Surrogate-model predictions

ML-r2SCAN+rVV10 run on P-6m2 NbN(10-10) on I4/mmm PbF4(001) (remark: this method failed a lab check: work of separation) finished: work per unit area to separate the interface into two free surfaces = 2.27 J m⁻²
ML-r2SCAN+rVV10 run on P63/mmc Tm(10-10)/Pnma SrNbO3(010) junction finished: work per unit area to separate the interface into two free surfaces = 2.85 J m⁻²
ML-r2SCAN+rVV10 run on Pnma SrRuO3(010)/P-4m2 InGaP2(112) [zincblende (110)] junction (remark: this method failed a lab check: work of separation) finished: work per unit area to separate the interface into two free surfaces = 1.15 J m⁻²
ML-r2SCAN+rVV10 run on Fm-3m Ir(111)/P6222 NbSi2(10-11) junction finished: work per unit area to separate the interface into two free surfaces = 4.8 J m⁻²
ML-r2SCAN+rVV10 run on P21/c Co2Al9(001) on P63/mmc Zn(0001) finished: work per unit area to separate the interface into two free surfaces = 1.97 J m⁻²
ML-r2SCAN+rVV10 run on Bi(0001) bonded to Zr-ended ZrB2(0001) (remark: this method has passed no lab check, and failed one on pairs that react) finished: reversible work per unit area to separate the interface into two free surfaces = 1.74 J m⁻²
ML-r2SCAN+rVV10 run on P6/mmm TaB2(0001)/I4/mmm Pt2Si(112) junction finished: work per unit area to separate the interface into two free surfaces = 4.54 J m⁻²
ML-r2SCAN+rVV10 run on Cmcm ScGe2(021)/Pm-3m LaMg(110) junction finished: work per unit area to separate the interface into two free surfaces = 2.59 J m⁻²
ML-r2SCAN+rVV10 run on Pm-3m BaZrO3(100)/Amm2 BaTiO3(100) junction finished: work per unit area to separate the interface into two free surfaces = 2.9 J m⁻²
ML-r2SCAN+rVV10 run on P63/mcm Nb5N6(10-12)/P42/mnm GeO2(101) junction (remark: this method failed a lab check: work of separation) finished: work per unit area to separate the interface into two free surfaces = 1.91 J m⁻²
ML-r2SCAN+rVV10 run on Au(111) on ReB2(11−20) (rhenium diboride structure) (remark: this method has passed no lab check, and failed one on pairs that react) finished: reversible work per unit area to separate the interface into two free surfaces = 3.14 J m⁻²
ML-r2SCAN+rVV10 run on P42/mnm TiO2(110)/Immm Sr2PdO3(001) junction finished: work per unit area to separate the interface into two free surfaces = 0.78 J m⁻²
ML-r2SCAN+rVV10 run on Pd(111) bonded to LaInO3(010) (remark: this method failed a lab check: a work of adhesion's change between two substrates) finished: reversible work per unit area to separate the interface into two free surfaces = 1.96 J m⁻²
ML-r2SCAN+rVV10 run on I4/mmm HfH2(101) on Pm-3m LaCd(100) finished: work per unit area to separate the interface into two free surfaces = 1.69 J m⁻²
ML-r2SCAN+rVV10 run on P-3m1 Ni2In3(10-10)/Pm-3m CuAu3(110) junction finished: work per unit area to separate the interface into two free surfaces = 2.66 J m⁻²
ML-r2SCAN+rVV10 run on F-43m CdS(110)/I-42d ZnSnP2(101) junction finished: work per unit area to separate the interface into two free surfaces = 0.85 J m⁻²
ML-r2SCAN+rVV10 run on P63mc MoN(11-20)/P21/m ZrTe3(001) junction finished: work per unit area to separate the interface into two free surfaces = 1.43 J m⁻²
ML-r2SCAN+rVV10 run on P63/mmc Ti3Al(0001) on Pm-3m BaMoO3(100) finished: work per unit area to separate the interface into two free surfaces = 3.55 J m⁻²
ML-r2SCAN+rVV10 run on Fm-3m Ir2P(100)/I4/mcm Ir3Si(001) junction finished: work per unit area to separate the interface into two free surfaces = 5.28 J m⁻²
ML-r2SCAN+rVV10 run on R-3m RbLuO2(0001)/Fm-3m RbF(100) junction finished: work per unit area to separate the interface into two free surfaces = 0.17 J m⁻²
ML-r2SCAN+rVV10 run on Fm-3m CaO(100) on P-3m1 AgScSe2(10-14) finished: work per unit area to separate the interface into two free surfaces = 0.67 J m⁻²
ML-r2SCAN+rVV10 run on P21/m HfS3(001)/R-3m KDyS2(10-14) junction finished: work per unit area to separate the interface into two free surfaces = 0.34 J m⁻²
ML-r2SCAN+rVV10 run on Fm-3m CaTe(100) on Imma SiB3(100) finished: work per unit area to separate the interface into two free surfaces = 1.27 J m⁻²
ML-r2SCAN+rVV10 run on I4/mmm In(001)/Fd-3m LaMg2(100) junction finished: work per unit area to separate the interface into two free surfaces = 2.42 J m⁻²
ML-r2SCAN+rVV10 run on Pnma CaSnO3(010)/Fm-3m CaF2(110) junction finished: work per unit area to separate the interface into two free surfaces = 1.19 J m⁻²
ML-r2SCAN+rVV10 run on I4/mcm W2B(001)/Fm-3m LaN(100) junction (remark: this method failed a lab check: work of separation) finished: work per unit area to separate the interface into two free surfaces = 3.45 J m⁻²
ML-r2SCAN+rVV10 run on P63/mmc Ti2AlN(10-10) on P63/mmc MoSe2(0001) (remark: this method failed a lab check: work of separation) finished: work per unit area to separate the interface into two free surfaces = 0.66 J m⁻²
ML-r2SCAN+rVV10 run on P42/mnm MgSb2O6(100)/F-43m CdTe(100) junction finished: work per unit area to separate the interface into two free surfaces = 0.54 J m⁻²
ML-r2SCAN+rVV10 run on P-6m2 ZrTe(10-10) on Pm-3m BaSnO3(100) (remark: this method failed a lab check: work of separation) finished: work per unit area to separate the interface into two free surfaces = 0.48 J m⁻²
ML-r2SCAN+rVV10 run on Im-3m W(100)/Pnnm CuSe2(010) junction finished: work per unit area to separate the interface into two free surfaces = 3.73 J m⁻²
ML-r2SCAN+rVV10 run on Zn(0001) bonded to Mo2C(101) (remark: this method has passed no lab check, and failed one on pairs that react) finished: reversible work per unit area to separate the interface into two free surfaces = 2.67 J m⁻²
ML-r2SCAN+rVV10 run on P-3m1 SrMg2Bi2(0001)/Immm RbO(013) junction finished: work per unit area to separate the interface into two free surfaces = 0.49 J m⁻²